Surrogate-model predictions for real and hypothetical materials:

crystal, symmetry, case, theory, remark, result
TaSn4P, No. 216, -, ML-r²SCAN, -, formation energy 0.14 eV/atom
Li3Mn4CuP4, No. 49, -, ML-r²SCAN, -, electronic permittivity by r2SCAN 12.2
SrHfSnS5, No. 11, "missing sulfur atom, under the most favorable growth conditions for the defect", ML-r2SCAN with HSE06 band edges, further charges may be stable, formation energy with Fermi level in mid gap 0.46 eV
ZrO2, No. 60, "(023) facet, from the bulk band edges", ML-HSE, -, ionization energy 8.13 eV
Cs12Ag5BiTlTa5Te20S4, No. 22, (031) facet, ML-r2SCAN+rVV10, -, surface energy 0.22 J/m2
BaZrSc2Rh2, No. 191, -, ML-r²SCAN, -, estimated band gap 0.00 eV
Co6AlSb, No. 200, (321) facet, ML-GGA-PBEsol, -, surface energy 2.02 J/m2
ordered ZnSn0.5Ge0.5Sb2, No. 82, -, ML-r²SCAN, -, mean lattice thermal conductivity with one isotope of each element at 300 K by the Boltzmann equation in r2SCAN 13.1 W/(m K)
Cs3AgP4O8F8, No. 62, -, ML-r2SCAN and HSE06, -, static dielectric constant 5.19
BaTaF7, No. 11, "neutral missing fluorine atom, F-rich", ML-r²SCAN, -, formation energy 5.80 eV
PrV3O9, No. 20, (010) facet, ML-r²SCAN, -, surface energy 0.48 J/m2
Ti2Nb, No. 139, (001) facet, ML-RPBE, -, adsorption energy of HCOO by RPBE -3.10 eV